This document contains no calculations or measurements, only machine-learned estimates of what each named method would give. Some random noise has been added.

The entry for a pair made of a Cu monovacancy and vanadium on the Cu site in Cu2O (Pn-3m) records the ML-estimated HSE binding energy (neutral pair from neutral constituents, positive if bound) as 2.3 eV.
Property: pairing energy for neutral pair from neutral constituents (energy released on pairing); system: the Zr–H complex (Zr_Si–H_C) in zinc blende SiC; ML-estimated HSE value: 2.0 eV.
Question: For the Br–Na complex (Br_O–Naᵢ) in monoclinic InGaZnO₄ (indium gallium zinc oxide) (P2/m, No. 10, ordered arrangement of the alloy atoms), what is the binding energy E_b for neutral pair from neutral constituents (> 0 is attractive) in ML-estimated HSE? Answer: -0.34 eV.
Evaluating the binding energy (positive if they attract) (between neutral defects) for As on O's site next to Na on Ti's site in rutile TiO2 (P42/mnm) with ML-estimated HSE gives 4.1 eV.
In the ML-estimated HSE description of the Mo_i-Sc_i complex in cubic BAs (F-43m), the E_b (neutral pair from neutral constituents, positive if bound) is 1.2 eV.
Turning to a vacancy on the titanium sublattice neighboring a sodium-on-titanium substitution (V(Ti)–Na(Ti)) in tetragonal strontium titanate (I4/mcm, tetragonal), the ML-estimated HSE binding energy (positive if they attract) (between neutral defects) amounts to -0.6 eV.
As for a Be–P defect pair (BeSr–PTi) in tetragonal SrTiO<sub>3</sub> (I4/mcm), the pair binding energy (neutral defects, positive if bound) with ML-estimated HSE comes out at about 0.77 eV.
For the Be–Cl complex (Be_Cd–Cl_Te) in zinc-blende CdTe, the E_b (neutral defects, positive if bound) at the ML-estimated HSE level of theory is 0.5 eV.
System: the Li–Ti complex (Li$_\text{i}$–Ti$_\text{B}$) in boron nitride (F-43m, #216); functional: ML-estimated HSE; binding energy (positive if they attract) (between neutral defects): 1.01 eV.
